Values estimated by a neural network for known or invented materials (not simulated directly)

ML-r2SCAN run on ZnO (0001) contacted by ScIr finished: interface energy = -1.9 J/m²
ML-r2SCAN run on TaVCo(001) surface (Imma, #74) finished: work function = 4.2 eV
ML-r2SCAN run on Rb3La2InSe6 (C2/m, #12) finished: shear modulus = 18 GPa
ML-PBEsol run on SrZnIn3 (I-4m2, #119) finished: phonon-limited resistivity at 300 K = 17 μΩ cm
ML-r2SCAN run on Rh3Pt7(100) surface (C2/m, #12) finished: surface energy = 2.2 J/m2
ML-r²SCAN with HSE06 band edges run on Ge (111) contacted by Ni3Sb (remark: this method failed a lab check) finished: electron barrier = 0.6 eV
ML-r2SCAN run on Cs2Pb(OH)6 (R-3, #148) finished: energy of formation = -1.2 eV/atom
ML-r²SCAN+rVV10 run on K (110) deposited on quartz-type SiO2 (0001) (remark: this method failed a lab check) finished: work of separation = 0.2 J/m²
ML-r²SCAN+rVV10 run on Mg2SnI6 (C2/m) finished: mean electron mass = 0.6 m_e
ML-r²SCAN+rVV10 with HSE06 band edges run on rock-salt PbPo (100) with a hexagonal CuS (0001) overlayer (remark: this method failed a lab check) finished: electron barrier = -0.5 eV
ML-HSE06 run on Li3Al2(PO4)3 (Fdd2, #43) finished: estimated band gap = 7.5 eV
ML-r²SCAN+rVV10 run on C10H6N2O4S (P-1) finished: mean electron mass = 6 m_e
ML-r2SCAN run on Y8HfZr3O20 (P21/c, #14) finished: static permittivity = 21
ML-r²SCAN+U+rVV10 run on CaGeS3(100) surface (P4/m, #83) finished: ionization energy = 6.4 eV
ML-r²SCAN+rVV10 run on Rb7Na8Li9BiAs7 (P-3m1) finished: mean electron mass = 0.18 m_e
ML-r2SCAN run on amorphous Si0.42Mg0.25Y0.2Ta0.13O1.715 (remark: a learned potential made the glass) finished: formation energy = -3.1 eV/atom
ML-r²SCAN+rVV10 run on monolayer ZrS2 on Cu(110) finished: unrelaxed work of separation = 1.3 J/m²
ML-r²SCAN+rVV10 run on amorphous Al0.48Te0.42La0.1O1.71 (remark: a learned potential made the glass) finished: density = 4.7 g/cm³
ML-r2SCAN run on Li6MgO4(021) surface (Pmmn, #59) finished: ionization energy = 4.1 eV
ML-r²SCAN+rVV10 run on amorphous In0.4Zn0.3Al0.18Ga0.12O1.35 (remark: a learned potential made the glass) finished: Young's modulus = 107 GPa
ML-r²SCAN+rVV10 run on HgZn4Te4Se (Imm2) finished: shear modulus = 23 GPa
ML-HSE06 + spin-orbit coupling run on Al0.5Ga0.5As0.3125P0.6875/In0.3125Ga0.6875P on GaP(001) (remark: this method failed a lab check) finished: electron barrier from the first layer into the second = 0.2 eV
ML-r²SCAN+rVV10 run on Fm-3m BaS(100) on P63mc InN(0001)B, fit 3 (remark: this method failed a lab check) finished: work of separation = 1.2 J/m²
ML-HSE06 run on Li2SrMg(VO4)2 (P-3, #147) finished: electronic permittivity = 3.2
ML-r²SCAN+rVV10 run on two-layer CoNbTe4 (remark: this method failed a lab check) finished: work of separation = 0.37 J/m²
ML-r2SCAN run on NaAlSe2(011) surface (Pna21, #33) finished: ionization energy = 5.4 eV
ML-r2SCAN run on EuCuCd (Pnma, #62), Cd/Cu site exchange, charge: 0 finished: energy to exchange two nearby atoms = 0.5 eV
ML-r2SCAN run on LuScSi (I4/mmm, #139), neutral Si monovacancy, silicon chemical potential at its upper limit finished: defect formation energy = 3.3 eV
ML-PBEsol run on Sc2MnPd9 (P4/mmm, #123) finished: bulk modulus = 170 GPa
an ML model of the study of adsorption in HSE06+D4 (starting from r²SCAN's structures) run on Sc6Ir5Sn(011) surface (Immm, #71) finished: adsorption energy of H by HSE06+D4 = -1.0 eV
ML-HSE06+D3 run on Rb2ScGa4Sb4As2 (Pmn21, #31) finished: estimated band gap = 0.0 eV
ML-r2SCAN run on SrAl3Zn22SiPt10 (Pmm2) finished: estimated band gap = 0.0 eV